Machine-learning estimates for materials that may not exist (not first-principles results)

We ran ML-r2SCAN on Pb2Ag9K3C4O18 (space group P2_1, no. 4) and found that its ΔHf is -1.08 eV/atom.